According to ML-hybrid DFT (HSE06), amorphous Y37Si35La28 oxide (remark: a learned potential made the glass) has an estimated band gap E_g including band-tail states of 5.52 eV.